Surrogate-model predictions for real and hypothetical materials (not first-principles results).

ML-DFT (r2SCAN) run on (100) Ca3PbS4 surface [C2/m] finished: E_surf = 0.41 J/m^2
ML-DFT (r2SCAN) run on (110) Ag8NiMg15Ga7SnS32 surface [P1] finished: E_surf = 0.55 J/m^2
ML-DFT (r2SCAN) run on (101) TiPtGe surface [Pnma] finished: E_surf = 1.83 J/m^2
ML-DFT (r2SCAN) run on (01-12) CaPoO3 surface [R-3] finished: E_surf = 0.53 J/m^2